Estimates, from a fitted model

For each compound: ML-estimated bulk modulus B [GPa]; ML-estimated temperature of fusion [K]
Ga1 Ta1 Yb1 (P63/mmc): 100 1611
As2 O8 Sr3: 80 1853
Ge1 Re3: 300 2132
Cu1 P1 Zn1: 90 1204
Ca3Nd3Mg8Bi4O27: 140 1781
K1 Os2 S6: 49 1175
Co1 O4 P2: 56 1013
C2/c Y0.95Gd0.05BO3: 170 1877
H8 K2 Mo2 O12 Pb1: 27 708
CaFe2As1.7P0.3: 67 1455
AgSn: 62 625
Ba1 Ir4 Sb12 (Im-3): 110 1486
Hf0.9Zr0.1Al4C4: 180 2268
Ti0.42Zr0.58: 90 1652
Mn2.9Si1.1: 160 1535
Ca1 Cs1 F7 Zn2: 55 1135